# Predictions of a model fitted to DFT for real and hypothetical materials (not first-principles results)

According to ML-r2SCAN meta-GGA, cubic K2TaTi2N5 [F-43m, #216] has a B_0 of 127 GPa.

According to ML-r2SCAN meta-GGA, Ru3Bi on amorphous HfO2 (remark: a learned potential made the glass; this method failed a lab check) has an EWF of 4.31 eV.

At the ML-r2SCAN with HSE06 band edges level, Zr6FeAl2 on β-Ga2O3(-201) (remark: this method failed a lab check) shows an electron injection barrier of -0.28 eV.

According to ML-r2SCAN meta-GGA, hexagonal Y3P2S [P6_3/mmc, #194] has a B_0 of 91 GPa.